Predictions of a model fitted to DFT for real and hypothetical materials

ML-r2SCAN+rVV10 predicts that non-crystalline GeSiOxNy (Ge:Si = 67:33, O:N = 88:12) (remark: a learned potential made the glass) has a tensile modulus of 62 GPa. ML-r²SCAN gives a-Zr0.72Co0.17Ni0.11 (remark: a learned potential made the glass; the modulus is about 15% above a fully relaxed glass's) a tensile modulus of 71 GPa. ML-r2SCAN+rVV10 predicts that non-crystalline C-H (7 at.% H, balance C, 2.391 g/cm3) (remark: a learned potential made the glass) has a tensile modulus of 320 GPa. ML-r2SCAN+rVV10 predicts that amorphous Hf47Y48B5 oxide (remark: a learned potential made the glass) has a tensile modulus of 128 GPa. ML-r2SCAN+rVV10 predicts that non-crystalline In0.12Ge0.05Te0.61Se0.22 (remark: a learned potential made the glass) has a tensile modulus of 21.2 GPa. ML-r2SCAN+rVV10 gives amorphous Si57Bi43 oxynitride with 20% N (remark: a learned potential made the glass) a tensile modulus of 72 GPa. ML-r2SCAN+rVV10 gives non-crystalline In0.95Ti0.05O1.525 (remark: a learned potential made the glass) a tensile modulus of 109 GPa. ML-r2SCAN+rVV10 gives non-crystalline Ge0.47Sb0.24Te0.29 (remark: a learned potential made the glass) a tensile modulus of 37.8 GPa. ML-r2SCAN+rVV10 predicts that non-crystalline Ti0.58Al0.33In0.09O1.79 (remark: a learned potential made the glass) has a tensile modulus of 134 GPa. ML-r2SCAN+rVV10 gives non-crystalline P0.68Al0.19Ti0.13O2.245 (remark: a learned potential made the glass) a tensile modulus of 62 GPa. ML-r2SCAN+rVV10 predicts that non-crystalline Ge0.43As0.08Te0.16Se0.33 (remark: a learned potential made the glass) has a tensile modulus of 27.7 GPa. ML-r2SCAN+rVV10 gives non-crystalline Si–S (25 at.% Si and 75 at.% S) (remark: a learned potential made the glass) a tensile modulus of 10.7 GPa.